Predictions of a model fitted to DFT for materials that may not exist:

Formula & Theory & Result \\
\hline
film of Rb2PtCl6 (110) on YCuO2 (11-22), coincidence cell 2 & ML-r²SCAN+rVV10 with HSE06 band edges & VBM of Rb$_{2}$PtCl$_{6}$ relative to YCuO$_{2}$ -1.59 eV \\
CdO(100) (Fm-3m)/CdSe(110) (F-43m) heterostructure & ML-r²SCAN+rVV10 with HSE06 band edges & VBM of CdO relative to CdSe -0.56 eV \\
TiCoSb(110) (F-43m)/Cu$_{2}$SiSe$_{3}$(010) (Cc) heterostructure & ML-r²SCAN+rVV10 with HSE06 band edges & VBM of TiCoSb relative to Cu$_{2}$SiSe$_{3}$ -0.04 eV \\
Bi$_{2}$OS$_{2}$(001) (P4/nmm)/CeO$_{2}$(110) (Fm-3m) heterostructure & ML-r²SCAN+rVV10 with HSE06 band edges & VBM of Bi$_{2}$OS$_{2}$ relative to CeO$_{2}$ 1.48 eV \\
KAgO(110) (I4/mmm)/ZrO$_{2}$(111) (Fm-3m) heterostructure & ML-r²SCAN+rVV10 with HSE06 band edges & VBM of KAgO relative to ZrO$_{2}$ 1.56 eV \\
ThS$_{2}$(001) (Pnma)/BaMoO$_{4}$(001) (I4$_{1}$/a) heterostructure & ML-r²SCAN+rVV10 with HSE06 band edges & VBM of ThS$_{2}$ relative to BaMoO$_{4}$ 3.55 eV \\
Ag$_{2}$ZnSnS$_{4}$(110) (I-42m)/SnO$_{2}$(100) (P4$_{2}$/mnm) heterostructure & ML-r²SCAN+rVV10 with HSE06 band edges & VBM of Ag$_{2}$ZnSnS$_{4}$ relative to SnO$_{2}$ 2.50 eV \\
Ca$_{3}$SiO(110) (Pnma)/SiC(110) (F-43m) heterostructure & ML-r²SCAN+rVV10 with HSE06 band edges & VBM of Ca$_{3}$SiO relative to SiC 1.94 eV \\